Estimated by a model fitted to DFT

surrogate r2SCAN+rVV10 predicts that a rhombohedral LiPb(112̄0)/cubic Ti₂C(110) stack has a work of separation of 2.61 J/m².

surrogate r2SCAN+rVV10 predicts that Fm-3m HfB12(111) on R-3c LaAlO3(0001) (remark: this method failed a lab check: work of separation) has a work of separation of 1.51 J/m².

surrogate r2SCAN+rVV10 gives a monoclinic Cu₂SiS₃(010)/cubic Li₂Te(111) stack a work of separation of 0.35 J/m².

surrogate r2SCAN+rVV10 gives a hexagonal NdGa₂(0001)/rhombohedral Bi₂Te₃(0001) stack (remark: this method failed a lab check: work of separation) a work of separation of 1.75 J/m².

surrogate r2SCAN+rVV10 predicts that P63/mmc AuSn(0001) on Cmc21 Ag5SbS4(110) (remark: this method failed a lab check: work of separation) has a work of separation of 1.23 J/m².

surrogate r2SCAN+rVV10 gives Pd(001) on CaWO4(112) (scheelite structure) (remark: this method failed a lab check: a work of adhesion's change between two substrates) a work of separation of 0.87 J/m².

surrogate r2SCAN+rVV10 gives Hf(0001) on MgB-ended MgB2(10−14) (aluminium diboride structure) (remark: this method has passed no lab check, and failed one on pairs that react) a work of separation of 3.66 J/m².

surrogate r2SCAN+rVV10 predicts that P6322 Ni3N(10-11) on Im-3m K(110) has a work of separation of 1.31 J/m².

surrogate r2SCAN+rVV10 predicts that a cubic PtSn₂(110)/fluorite-type DyH₂(110) stack has a work of separation of 1.44 J/m².

surrogate r2SCAN+rVV10 predicts that a cubic ScPt₃(111)/AlB2-type YSi₂(101̄0) stack has a work of separation of 3.15 J/m².

surrogate r2SCAN+rVV10 gives a hexagonal BaAg₅(101̄0)/rhombohedral LiPb(101̄1) stack a work of separation of 1.43 J/m².

surrogate r2SCAN+rVV10 predicts that a CaCu5-type YCo₅(101̄0)/orthorhombic BaZnOS(011) stack (remark: this method failed a lab check: work of separation) has a work of separation of 1.62 J/m².

surrogate r2SCAN+rVV10 predicts that a delafossite PtCoO₂(011̄2)/cubic Ir₃Ge₇(110) stack has a work of separation of 1.95 J/m².

surrogate r2SCAN+rVV10 predicts that a rutile RuO₂(110)/tetragonal KAlF₄(001) stack (remark: this method failed a lab check: work of separation) has a work of separation of 0.18 J/m².

surrogate r2SCAN+rVV10 gives an orthorhombic Cu₃Ge(001)/hexagonal CdS(101̄0) stack (remark: this method failed a lab check: work of separation) a work of separation of 1.06 J/m².

surrogate r2SCAN+rVV10 gives a bcc Mo(110)/monoclinic NbTe₂(201̄) stack a work of separation of 2 J/m².

surrogate r2SCAN+rVV10 gives a rhombohedral Y₂C(101̄4)/hcp Lu(101̄1) stack a work of separation of 1.91 J/m².

surrogate r2SCAN+rVV10 predicts that Cr(110) on Sc2Si2O7(110) (thortveitite structure) (remark: this method failed a lab check: a work of adhesion's change between two substrates) has a work of separation of 1.33 J/m².

surrogate r2SCAN+rVV10 predicts that a cubic SrHg(111)/α-Ta(100) stack has a work of separation of 2.13 J/m².

surrogate r2SCAN+rVV10 gives ZrSiO₄(101) with a RuAl(110) overlayer (remark: this method failed a lab check: a work of adhesion's change between two substrates) a work of separation of 1.36 J/m².

surrogate r2SCAN+rVV10 predicts that an oP₁₀-CrB₄(001)/orthorhombic KO(111) stack (remark: this method failed a lab check: work of separation) has a work of separation of 0.59 J/m².

surrogate r2SCAN+rVV10 gives a cubic Fe(110)/α-CdP₂(010) stack (remark: this method failed a lab check: work of separation) a work of separation of 2.17 J/m².

surrogate r2SCAN+rVV10 predicts that a CsCl-type ThTe(111)/trigonal Co₂AlSi₂(011̄1) stack has a work of separation of 2.29 J/m².

surrogate r2SCAN+rVV10 predicts that a tetragonal Ti₅Si₄(100)/orthorhombic V₃B₄(112) stack has a work of separation of 4.09 J/m².